Estimates for ideal, clean interfaces

According to ML-predicted r2SCAN+rVV10, a hexagonal WN(0001)/orthorhombic CrB4(001) junction has an interface separation energy of 6.7 J m-2.

At the ML-predicted r2SCAN+rVV10 level, a cubic ZrMo2(100)/cubic PdAs2(100) junction shows an interface separation energy of 3.8 J m-2.

At the ML-predicted r2SCAN+rVV10 level, a trigonal Ni2In3(10-10)/cubic PbS(100) junction (remark: this method failed a lab check: work of separation) shows an interface separation energy of 1.1 J m-2.

At the ML-predicted r2SCAN+rVV10 level, an orthorhombic Ni2Si(101)/cubic YbPd(110) junction shows an interface separation energy of 2.8 J m-2.

According to ML-predicted r2SCAN+rVV10, an orthorhombic Ti3B4(001)/tetragonal Nb4N5(100) junction has an interface separation energy of 3 J m-2.

According to ML-predicted r2SCAN+rVV10, a film of CuAu(101) on Si-terminated caesium chloride-structured RuSi(111) (remark: this method has passed no lab check, and failed one on pairs that react) has a work of interfacial separation per unit area of 2.7 J m-2.

According to ML-predicted r2SCAN+rVV10, Pm-3m LaMg(110) on C2/m Ni3Sn4(100) has an interface separation energy of 2.8 J m-2.

According to ML-predicted r2SCAN+rVV10, R-3m As(0001) on F-43m ZnS(111)B (remark: this method failed a lab check: work of separation) has an interface separation energy of 0.5 J m-2.

At the ML-predicted r2SCAN+rVV10 level, a trigonal SrMg2As2(0001)/orthorhombic BaZnOS(010) junction shows an interface separation energy of 0.5 J m-2.

According to ML-predicted r2SCAN+rVV10, a film of Na(110) on rock salt-structured ZrN(001) (remark: this method has passed no lab check, and failed one on pairs that react) has a work of interfacial separation per unit area of 0.7 J m-2.

According to ML-predicted r2SCAN+rVV10, a hexagonal Ru(0001)/tetragonal NbAs(001) junction has an interface separation energy of 5.3 J m-2.

According to ML-predicted r2SCAN+rVV10, a cubic Ni3Si(110)/orthorhombic Sr2PdO3(001) junction (remark: this method failed a lab check: work of separation) has an interface separation energy of 1.9 J m-2.

According to ML-predicted r2SCAN+rVV10, a cubic Sc3InN(100)/cubic KBr(100) junction (remark: this method failed a lab check: work of separation) has an interface separation energy of 0.7 J m-2.

According to ML-predicted r2SCAN+rVV10, a tetragonal Gd2BiO2(103)/cubic TbHg(100) junction has an interface separation energy of 2 J m-2.

According to ML-predicted r2SCAN+rVV10, Ibam Ba2ZnBi2(110) on R-3m RbHoS2(0001) has an interface separation energy of 0.7 J m-2.

According to ML-predicted r2SCAN+rVV10, a tetragonal BaTiO3(100)/tetragonal BaZrN2(001) junction has an interface separation energy of 3.1 J m-2.

At the ML-predicted r2SCAN+rVV10 level, a cubic Ag(111)/cubic GaN(110) junction (remark: this method failed a lab check: work of separation) shows an interface separation energy of 1.3 J m-2.

According to ML-predicted r2SCAN+rVV10, an orthorhombic HfSi2(021)/cubic YbIn(110) junction has an interface separation energy of 2.2 J m-2.

At the ML-predicted r2SCAN+rVV10 level, a rhombohedral MgTiO3(0001)/rhombohedral InF3(0001) junction shows an interface separation energy of 1.6 J m-2.

At the ML-predicted r2SCAN+rVV10 level, an orthorhombic Pd2B(101)/rhombohedral RbLuO2(0001) junction (remark: this method failed a lab check: work of separation) shows an interface separation energy of 0.6 J m-2.

According to ML-predicted r2SCAN+rVV10, a hexagonal Ru7B3(10-10)/cubic MgS(100) junction (remark: this method failed a lab check: work of separation) has an interface separation energy of 1.5 J m-2.

At the ML-predicted r2SCAN+rVV10 level, an orthorhombic ZrPtGe(001)/hexagonal WSe2(0001) junction (remark: this method failed a lab check: work of separation) shows an interface separation energy of 0.6 J m-2.

At the ML-predicted r2SCAN+rVV10 level, a hexagonal Zr2InN(10-10)/hexagonal ZnO(10-10) junction (remark: this method failed a lab check: work of separation) shows an interface separation energy of 1.8 J m-2.

According to ML-predicted r2SCAN+rVV10, a tetragonal Bi2O2Se(101)/rhombohedral CuRhO2(01-12) junction has an interface separation energy of 1 J m-2.

According to ML-predicted r2SCAN+rVV10, a hexagonal WS2(0001)/tetragonal AgInSe2(103) junction has an interface separation energy of 0.2 J m-2.

At the ML-predicted r2SCAN+rVV10 level, Fd-3m LiGa(111) on Pm-3m Sc3InN(111) shows an interface separation energy of 1.6 J m-2.

At the ML-predicted r2SCAN+rVV10 level, a cubic Pd3Sn(110)/cubic BeS(110) junction (remark: this method failed a lab check: work of separation) shows an interface separation energy of 1.3 J m-2.

According to ML-predicted r2SCAN+rVV10, Zn(0001) on MgB-ended MgB2(10−14) (aluminium diboride structure) (remark: this method has passed no lab check, and failed one on pairs that react) has a work of interfacial separation per unit area of 1.7 J m-2.

According to ML-predicted r2SCAN+rVV10, a tetragonal ZnSnSb2(100)/tetragonal AlGaAs2(001) [zincblende (100)] junction has an interface separation energy of 0.7 J m-2.

At the ML-predicted r2SCAN+rVV10 level, a tetragonal TaP(103)/rhombohedral HgIn(01-12) junction shows an interface separation energy of 1.3 J m-2.

According to ML-predicted r2SCAN+rVV10, a cubic ScRh3(111)/orthorhombic SiS2(100) junction (remark: this method failed a lab check: work of separation) has an interface separation energy of 2.2 J m-2.

At the ML-predicted r2SCAN+rVV10 level, a cubic TiRe(100)/rhombohedral Sr2NBr(10-11) junction (remark: this method failed a lab check: work of separation) shows an interface separation energy of 0.9 J m-2.